Estimates, from a fitted model

# ML-estimated θ_D [K]; ML-estimated energy of formation [eV atom⁻¹]; ML-estimated Young's modulus [GPa]
Si2Ru [Pmmn] is 605 -0.50 277
AsBaNi is 231 -0.8 72
B$_{4}$CrFe$_{2}$ is 816 -0.36 388
Al$_{4}$C is 629 -0.09 164
CdCs$_{2}$O$_{2}$ is 169 -1.3 35.0
Pd$_{2}$Ti is 298 -0.58 150
BeBi is 217 0.14 77
Rb$_{1.5}$Cs$_{0.5}$Te is 110 -1.2 13.1